According to ML-G0W0 with spin-orbit coupling, CsSn (space group I41/acd) has an estimated band gap Eg of 1.5 eV.

At the ML-RPBE level, the (110) surface of InGa7O12 (space group P-1) shows a RPBE adsorption energy of H of 0.5 eV.

At the ML-r2SCAN level, the (102) surface plane of CaMnSbH (space group P4/nmm) shows an ionization energy of 3.9 eV.

According to ML-r2SCAN, V3Mo2Au (space group P4/mmm) has a bulk modulus B0 of 196 GPa.

At the ML-r2SCAN+rVV10 level, the (331) surface of MgS (space group F-43m) shows an ionization energy of 6.4 eV.

At the ML-r2SCAN level, Co77P13Bi10 glass (remark: a learned potential made the glass) shows a density ρ of 9.0 g/cm3.

At the ML-r2SCAN with HSE06 band edges level, a S-on-Sb antisite (SSb) in Sr(SCSb)2 (space group C2) (remark: further charges may be stable) shows a charge-state transition level (0/+) referenced to the VBM of 0.6 eV.

At the ML-r2SCAN+rVV10 level, 57TeO2–33ZnO–10TiO2 glass (mol%) (remark: a learned potential made the glass) shows a modulus of elasticity in tension of 53 GPa.

According to ML-r2SCAN+D3, amorphous As9Sb21S70 (remark: a learned potential made the glass) has an estimated band gap excluding tail states of 1.6 eV.

At the ML-r2SCAN+D3 level, amorphous As24Sb17Al6S53 (remark: a learned potential made the glass) shows a formation energy per atom (ΔEf) of -0.2 eV/atom.

According to ML-HSE06, Sb28As21Se28Te23 glass (remark: a learned potential made the glass) has an estimated band gap excluding tail states of 1.5 eV.

At the ML-r2SCAN level, crystalline Ti3Pt in contact with a-ZrO2 (remark: a learned potential made the glass; this method failed a lab check) shows a WF_eff of 3.7 eV.

At the ML-HSE06 level, Zr2Mo2RuW3C2 (space group P31m) shows an estimated band gap Eg of 0.0 eV.

At the ML-HSE06 level, a F substitutional on S (FS) in AuAsS (space group Pca21) (remark: further charges may be stable) shows a charge-state transition level (−/0) referenced to the VBM of 0.5 eV.

At the ML-PBEsol level, the (10-10) surface of AlIr3 (space group P63/mmc) shows a workfunction of 5.0 eV.

According to ML-r2SCAN, VRh on 3C-SiC (110) has an interfacial energy of 1.6 J/m^2.

At the ML-r2SCAN+rVV10 level, ordered InSe0.25S0.75 (space group R3) shows a conduction-band effective mass of 0.4 m0.

At the ML-r2SCAN level, ZrGe6 (space group P21/c) shows an estimated band gap Eg of 0.0 eV.

At the ML-RPBE level, the (013) surface of LaNiAuSn2 (space group Amm2) shows a RPBE adsorption energy of H of -0.2 eV.

According to ML-r2SCAN and r2SCAN+rVV10, Ba2BiAlS5 (space group Cmc21) has a static εr of 20.

At the ML-r2SCAN+rVV10 level, the (001) surface of KTlBr4 (space group Pnna) (from the bulk band edges) shows an ionization energy of 7.4 eV.

At the ML-r2SCAN level, the (10-10) surface plane of SrAg2Zn3 (space group P6/mmm) shows a γ_surf of 0.8 J/m^2.

According to ML-r2SCAN, the (110) surface plane of Sr16Sn7TeO32 (space group P2/m) (from the bulk band edges) has an ionization energy of 3.5 eV.

At the ML-HSE06 level, Se on P's site in Ca5Al2P6 (space group Pbam) (remark: further charges may be stable) shows a charge-state transition level (0/+) referenced to the VBM of 0.9 eV.